Neural-network predictions for materials that may not exist (not first-principles results)

ML-r2SCAN+rVV10 run on Cu (001)/SrF₂ (110) (fluorite type) interface (remark: this method failed a lab check) finished: W_sep = 0.49 J/m^2